Learned estimates of DFT results for materials that may not exist.

At the ML-HSE06 hybrid DFT level, Ba2F20Ge5Hf in C2/m shows a predicted band gap of 5.94 eV.
At the ML-HSE06 hybrid DFT level, Br3CaCs in Pnma shows a predicted band gap of 5.90 eV.
According to ML-G0W0 with spin-orbit coupling, MnSeSi in Pca21 has a predicted band gap of 1.02 eV.
At the ML-HSEsol level, AlClIn2La6 in Fm-3m shows a predicted band gap of 0.00 eV.
At the ML-HSE06 with spin-orbit coupling level, Cs3La2NpSe6 in C2/m shows a predicted band gap of 1.96 eV.
According to ML-HSE06 hybrid DFT, Be4CaCdTe8Zn2 in Pm has a predicted band gap of 2.41 eV.
At the ML-GW (G0W0@r²SCAN) level, K6Ge2O7 in Pmc21 shows a predicted band gap of 6.17 eV.
According to ML-HSE06 hybrid DFT, CGe2O7PTl in P21/m has a predicted band gap of 4.86 eV.
At the ML-HSE06 hybrid DFT level, CaNa4Sb2 in R-3m shows a predicted band gap of 1.32 eV.
According to ML-HSE06 hybrid DFT, Be4Cu6MnO11 in I4/m has a predicted band gap of 2.25 eV.
At the ML-HSE06 hybrid DFT level, C26H26Br2N4O2 in P-1 shows a predicted band gap of 3.71 eV.
At the ML-HSE06 hybrid DFT level, Rb4OTe in Cmcm shows a predicted band gap of 1.99 eV.
At the ML-HSE06 hybrid DFT level, AsClTe in P3m1 shows a predicted band gap of 1.71 eV.
According to ML-HSE06 hybrid DFT, Ge2MnSe4 in Ama2 has a predicted band gap of 1.53 eV.
According to ML-G0W0 with spin-orbit coupling, AgI5Li4 in I-4 has a predicted band gap of 5.56 eV.
According to ML-HSE06 hybrid DFT, C23H19N3S2 in C2 has a predicted band gap of 3.41 eV.
According to ML-DD-RSH-CAM with spin-orbit coupling, BiCsSe2 in Fd-3m has a predicted band gap of 1.48 eV.
At the ML-HSE06 hybrid DFT level, CoMgN2Sr in C2/m shows a predicted band gap of 1.96 eV.
At the ML-HSE06 hybrid DFT level, AuSc5Se5 in P4/mmm shows a predicted band gap of 0.00 eV.
According to ML-HSE06 hybrid DFT, Ge2Te3 in R-3 has a predicted band gap of 1.41 eV.
According to ML-GW (G0W0@r²SCAN), Ca8Ge7O27V2 in I4/mcm has a predicted band gap of 4.01 eV.
According to ML-HSE06 hybrid DFT, Na2SrTe4Th in P2/m has a predicted band gap of 1.89 eV.
At the ML-HSE06 hybrid DFT level, Cs2S2SeSn in C2/m shows a predicted band gap of 3.17 eV.
At the ML-HSE06 hybrid DFT level, O10Si2Sr4Zr15 in I41md shows a predicted band gap of 0.00 eV.
At the ML-HSE06 hybrid DFT level, Cd2Cl6Sr in P-31m shows a predicted band gap of 5.37 eV.
According to ML-HSE06 hybrid DFT, Pr2MgB4O10 in P-3m1 (remark: 4f levels left out) has a predicted band gap of 6.47 eV.
At the ML-HSE06 hybrid DFT level, CdSe in P3121 shows a predicted band gap of 1.32 eV.
According to ML-HSE06 hybrid DFT, GeNP2Y in Pna21 has a predicted band gap of 0.88 eV.
At the ML-evGW0 level, FrEuBi in P4/nmm shows a predicted band gap of 1.11 eV.
According to ML-HSE06 hybrid DFT, TlNbS2 in P63/mmc has a predicted band gap of 0.00 eV.
At the ML-HSE06 hybrid DFT level, BeGe2P2Te in P-1 shows a predicted band gap of 0.78 eV.
At the ML-HSE06 hybrid DFT level, F8Pb2RbTc in Pmmm shows a predicted band gap of 3.08 eV.